Estimated by a model fitted to DFT

* 2H-WS2, Ta_W-Ti_W pair: ML-HSE06 binding energy when E_F lies at the valence band's top -0.05 eV
* diamond-cubic Ge, Li atom at an interstitial site beside As in place of one Ge atom: surrogate HSE06 binding energy associated with As_Ge(+1) + Li_i(+1) + 2 e⁻ → As_Ge–Li_i(0) 0.05 eV
* monoclinic HfO2, Re substituting for Hf paired with an extra, interstitial Na atom: ML-estimated HSE06 (remark: shallow levels aren't counted) position of the +3/+2 level above the VBM 2.38 eV
* wurtzite AlN, Mn(i) in the 0 charge state: surrogate r2SCAN migration energy 1.23 eV
* rhombohedral LaAlO3, Ga-on-La substitution as a nearest neighbour of a single Zr atom replacing Al: surrogate HSE06 (remark: shallow levels aren't counted) distance of the +1/-1 level below the conduction band 0.94 eV
* bulk hexagonal BN, Hf substituting for B next to a Fe_i interstitial: ML-estimated HSE06 (remark: shallow levels aren't counted) +1/0 level relative to the VBM 3.58 eV
* bixbyite Sc2O3, Te on O's site next to interstitial Na: ML-estimated HSE06 binding energy (positive if they attract) (between neutral defects) 0.48 eV
* α-quartz SiO2, interstitial Na next to interstitial Na: ML-HSE06 (remark: shallow levels aren't counted) ε(+2/0) above the valence band maximum 5.13 eV
* 4H-SiC, Cu_C-H_i complex: estimated HSE06 (remark: shallow levels aren't counted) 0/-1 transition level relative to the CBM (downward) 1.58 eV
* Al2O3 (R-3c), Ta_Al bound to a nearest-neighbour Al vacancy in the -1 charge state, corundum: estimated HSE06 migration barrier 2.73 eV
* zinc-blende GaAs (F-43m), As on Ga's site next to interstitial vanadium (V, which isn't a vacancy): ML-predicted HSE06 binding energy Eb (positive means attraction) for (As_Ga-vanadiumᵢ)× formed from As_Ga× + vanadiumᵢ× 1 eV
* β-Ga2O3, nearest-neighbor pair of Na substituting for Ga and N at an O site: ML-estimated HSE06 (remark: shallow levels aren't counted) +3/+2 level below the conduction band minimum 2.79 eV
* cubic diamond (C), substitutional S on the C sublattice paired with a Li atom at an interstitial site: surrogate HSE06 (remark: shallow levels aren't counted) E(+2/+1) − E_VBM 1.62 eV
* diamond cubic Si (Fd-3m), Na on Si's site next to interstitial F: surrogate HSE06 binding energy (positive if they attract) (Fermi level at the valence band's top) 1.23 eV
* HfSiO4 (I41/amd), Re_Hf-Si_Hf pair: ML-HSE06 (remark: shallow levels aren't counted) position of the +3/+2 level above the VBM 1.73 eV
* wurtzite GaN (P63mc), Ca_Ga-Si_N complex: ML-estimated HSE06 binding energy evaluated at the conduction band's bottom -0.91 eV
* monoclinic ZrO2, K_Zr substitution paired with substitutional S on the O sublattice: estimated HSE06 (remark: shallow levels aren't counted) transition level above valence band (-1/-3) 2.77 eV
* rutile SnO2, Te replacing an O atom paired with interstitial H: surrogate HSE06 (remark: shallow levels aren't counted) transition level above valence band (+3/+1) 0.87 eV
* gallium antimonide, interstitial vanadium atom complexed with a Te substitutional on Sb: ML-predicted HSE06 (remark: shallow levels aren't counted) (1+/0) level relative to the valence band maximum 0.63 eV
* hexagonal La2O3 (P-3m1), N on O's site next to Si on O's site: surrogate HSE06 binding energy (positive if they attract) (N_O(-1) + Si_O(+2) → N_O–Si_O(+1)) 2 eV
* zinc-blende GaP, vacancy-mediated As_P (V_P partner) [+1]: ML-predicted HSE06 kinetic barrier to long-range diffusion 2.87 eV
* zircon, ZrSiO4, nearest-neighbor pair of a Br atom occupying an O site and a B_Si substitution: surrogate HSE06 (remark: shallow levels aren't counted) (+1/0) level measured from the valence band maximum 1.08 eV
* CaF2 (Fm-3m), Sn_Ca bound to a nearest-neighbour Ca vacancy with charge 0, fluorite-type: surrogate r2SCAN migration barrier 2.5 eV
* HfZrO4 (Pc), Ba_Zr-Ta_Zr pair, an ordered alloy: estimated HSE06 (remark: shallow levels aren't counted) -2/-3 level, VBM-referenced 5.35 eV